Estimates, from a fitted model

# ML-estimated band gap [electron volts]; ML-estimated relative permittivity
Ca3GeN0.7Br0.3: 0.91 23.3
Eu3Ga4.92Fe0.08O12 (Ia-3d): 3.12 13.6
ScAgTe2: 0.79 21.3
Ba2SeI2: 4.07 8.9
Ti0.99Bi0.01O2: 3.17 60
RbIn3Se5: 2.09 10.3
GdTl0.2K0.8Se2: 2.49 14.2
Na1.6Ag0.4CO3 (C2/c): 3.94 8.1
InHg4As4.77Cl1.23: 1.14 21.9
Ga1.84Fe0.16O3: 3.92 12.9
Mg2CuGeSO8: 3.37 7.1
CdAs4Al4Te: 1.97 10.7
RhS6Sr3Tb: 1.62 13.4
HgCr2O0.06S3.94: 1.35 14.1
Cu6H12Ge6S24 (R-3): 2.46 7.4
AlIn3As3.98P0.02 (F-43m): 0.95 13.5